Approximate values: calculated results with some random noise added.

For the Ga-N pair (Ga_Mg–N_O) in MgO, approximate HSE06 hybrid DFT gives the binding energy (positive if they attract) (Ga_Mg(+1) + N_O(-1) → Ga_Mg–N_O(0)) as about 1.3 eV.
In the approximate HSE06 hybrid DFT description of Al on Ga's site next to F on O's site in β-Ga2O3 (C2/m), the binding energy (positive if they attract) (Fermi level at the host's own trapped hole's level) is 0.03 eV.
In the approximate HSE06 hybrid DFT description of S on As's site next to interstitial H in CuAu-I ordered InGaAs2 (P-4m2, an ordered alloy), the binding energy (positive if they attract) (S_As(+1) + H_i(+1) → S_As–H_i(+2)) is -0.69 eV.
The approximate PBE0 data give the binding energy (positive if they attract) (S_N(+1) + v_B(0) → S_N–v_B(+1)) for the S-vacancy pair (S_N–V_B) in zinc blende BN as about 2.78 eV.
Within approximate HSE06 hybrid DFT, the binding energy (positive if they attract) (S_C(0) + Si_C(0) → S_C–Si_C(0)) for the S-Si pair (S_C–Si_C) in cubic diamond (C) comes to -0.49 eV.
For the binding energy (positive if they attract) (Fermi level at the conduction band's bottom) of the In-Se pair (In_Ga–Se_As) in AsGa, approximate HSE06 hybrid DFT yields -0.2 eV.
Result for O on Se's site next to Re on W's site in 2H-WSe2 (P63/mmc) (remark: the donor level of Re_W is probably too deep), approximate HSE06 hybrid DFT level, binding energy (positive if they attract) (Fermi level at mid-gap): about 0.01 eV.
Approximate r2SCAN meta-GGA puts the binding energy (positive if they attract) (La_Hf(0) + Ti_Hf(0) → La_Hf–Ti_Hf(0)) for the La-Ti pair (La_Hf–Ti_Hf) in zircon-type HfO4Si at 0.21 eV.
Using approximate HSE06 hybrid DFT, we find that the binding energy (positive if they attract) (N_O(+1) + Sn_Ga(+1) → N_O–Sn_Ga(+2)) for N on O's site next to Sn on Ga's site in beta-Ga2O3 (C2/m) is -0.75 eV.
For the N-Li pair (N_O–Li_i) in monoclinic HfO2 (No. 14), the binding energy (positive if they attract) (N_O(+1) + Li_i(+1) → N_O–Li_i(+2)) expected from approximate r2SCAN meta-GGA is 0.11 eV.
What does approximate HSE06 hybrid DFT give for the binding energy (positive if they attract) (P_Si(+1) + v_Zr(-2) → P_Si–v_Zr(-1)) of P on Si's site next to a vacancy of Zr in ZrSiO4 (I41/amd) (remark: P_Si–v_Zr can rearrange into a lower defect)? 0.68 eV.
At the approximate PBE0 level, the binding energy (positive if they attract) (N_O(+1) + Sr_Zr(-2) → N_O–Sr_Zr(-1)) for the N-Sr pair (N_O–Sr_Zr) in monoclinic O2Zr (No. 14) is 1.1 eV.
Here the binding energy (positive if they attract) (Mg_B(+1) + v_B(0) → Mg_B–v_B(+1)) for Mg on B's site next to a vacancy of B in h-BN (P63/mmc) (remark: Mg_B–v_B(+1) can rearrange into a lower defect; Mg_B–v_B can rearrange into a lower defect; v_B can rearrange into a lower defect) is given by approximate PBE0 as about 3.84 eV.
For the Se-Ti pair (Se_S–Ti_Mo) in 2H-MoS2 (No. 194), we find the approximate r2SCAN meta-GGA binding energy (positive if they attract) (Se_S(0) + Ti_Mo(0) → Se_S–Ti_Mo(0)) to be 0.05 eV.
Approximate HSE06 hybrid DFT | the Cd-S pair (Cd_Ga–S_N) in GaN | binding energy (positive if they attract) (Fermi level at the valence band's top) | -0.5 eV
The approximate HSE06 hybrid DFT functional places the binding energy (positive if they attract) (Be_B(-1) + C_B(+1) → Be_B–C_B(0)) for the Be-C pair (Be_B–C_B) in cubic BN at 0.90 eV.
The approximate r2SCAN meta-GGA number for the binding energy (positive if they attract) (Cl_C(+3) + P_C(+1) → Cl_C–P_C(+4)) of Cl on C's site next to P on C's site in 4H-SiC (P63mc) (remark: Cl_C–P_C(+4) may not be converged) is about -1.6 eV.
